Task: estimate the ML-BEEF-vdW, on RPBE's structures result for the (010) surface of SrNi5Si2 (space group Immm).
Answer: O adsorption energy (BEEF-vdW) -1.10 eV

Task: estimate the ML-RPBE result for Cs<sub>10</sub>Na<sub>5</sub>In<sub>6</sub>O<sub>18</sub>(0001) surface (space group R-3m, No. 166).
Answer: E<sub>ads</sub>(O) from RPBE 2.12 eV